Estimates for ideal, clean interfaces

| Crystal | Functional | Remark | Work of separation [J/m^2] |
|---|---|---|---|
| rhombohedral Sr2NBr (0001) grown on tetragonal TeO2 (110) | surrogate r²SCAN+rVV10 | - | 0.6 |
| Im-3m Mo(110) on Fm-3m HoS(100) | surrogate r²SCAN+rVV10 | - | 2.3 |
| monoclinic TiO (201) grown on orthorhombic ScSi (010) | surrogate r²SCAN+rVV10 | - | 1.9 |
| hexagonal AlB2 (10-11) grown on face-centered cubic Pt (100) | surrogate r²SCAN+rVV10 | - | 4.6 |
| P-1 HfZrO4(001) [baddeleyite (001)] on F-43m ZnS(100) | surrogate r²SCAN+rVV10 | - | 1.6 |
| cubic LaRh2 (100) grown on hexagonal Zr (10-10) | surrogate r²SCAN+rVV10 | - | 4 |
| trigonal ZrS2 (0001) grown on cubic AlP (111)A | surrogate r²SCAN+rVV10 | - | 0.4 |
| orthorhombic HfTe5 (010) grown on rhombohedral NaYS2 (10-11) | surrogate r²SCAN+rVV10 | this method failed a lab check: work of separation | 0.3 |
| orthorhombic Ca2SnO4 (010) grown on trigonal Sm2O2S (0001) | surrogate r²SCAN+rVV10 | - | 1.8 |
| hexagonal SrPd5 (10-10) grown on orthorhombic CoGe2 (110) | surrogate r²SCAN+rVV10 | - | 3.7 |
| tetragonal V8N (100) grown on cubic SrTl (100) | surrogate r²SCAN+rVV10 | - | 2.7 |
| orthorhombic YSi (010) grown on cubic MgPd (111) | surrogate r²SCAN+rVV10 | - | 2.7 |
| CsCl-type YAg (110) grown on full-Heusler Co2MnGe (111) | surrogate r²SCAN+rVV10 | - | 3.6 |
| P63/mcm Sc5Ge3(10-10) on Pm-3m TaIr3(100) | surrogate r²SCAN+rVV10 | - | 4.8 |
| body-centered cubic Na (100) grown on monoclinic Sc2Si2O7 (010) | surrogate r²SCAN+rVV10 | this method failed a lab check: work of separation | 0.8 |
| cubic RuSi (100) grown on cubic SiC2N4 (100) | surrogate r²SCAN+rVV10 | - | 1.8 |
| tetragonal Pt2Si (100) grown on tetragonal Cu2HgSiTe4 (001) | surrogate r²SCAN+rVV10 | this method failed a lab check: work of separation | 1.2 |
| hexagonal PtSn (10-10) grown on orthorhombic SrSn (111) | surrogate r²SCAN+rVV10 | - | 1.5 |
| hexagonal SrAg5 (0001) grown on α-Ti3AlC2 (0001) | surrogate r²SCAN+rVV10 | - | 3.1 |
| rhombohedral Zr3O (10-11) grown on orthorhombic CdP2 (100) | surrogate r²SCAN+rVV10 | this method failed a lab check: work of separation | 2.2 |
| Pm-3m SrMg(100) on P6/mmm NbAu2(11-20) | surrogate r²SCAN+rVV10 | - | 2.8 |
| cubic Laves phase NdMg2 (100) grown on B1 MgO (100) | surrogate r²SCAN+rVV10 | this method failed a lab check: work of separation | 0.9 |
| cubic TiRu (111) grown on tetragonal Ga2AsP (100) [zincblende (110)] | surrogate r²SCAN+rVV10 | this method failed a lab check: work of separation | 3.3 |
| Cmcm TaB(001) on Fm-3m PtIn2(110) | surrogate r²SCAN+rVV10 | - | 3 |
| N-terminated TaN (11−21) (ε-TaN structure) with a Pd (001) overlayer | surrogate r²SCAN+rVV10 | this method has passed no lab check, and failed one on pairs that react | 3.3 |
| tetragonal MoO2 (100) grown on body-centered cubic K (111) | surrogate r²SCAN+rVV10 | - | 1.5 |
| ε-Ni3N (10-11) grown on NaCl-type KH (100) | surrogate r²SCAN+rVV10 | this method failed a lab check: work of separation | 1.4 |
| cubic YSb (100) grown on cubic BaS (100) | surrogate r²SCAN+rVV10 | this method failed a lab check: work of separation | 1 |
| zircon-type HfSiO4 (110) grown on cubic KBr (100) | surrogate r²SCAN+rVV10 | - | 0.4 |
| Fm-3m Au(110) on I4/mmm VNi3(101) | surrogate r²SCAN+rVV10 | - | 4.2 |
| Si-terminated Mo5Si3 (110) (W5Si3 structure) with a NiAl (110) overlayer | surrogate r²SCAN+rVV10 | this method has passed no lab check, and failed one on pairs that react | 2.8 |
| P63/mmc Be(0001) on Pm-3m MgAu(110) | surrogate r²SCAN+rVV10 | - | 2.2 |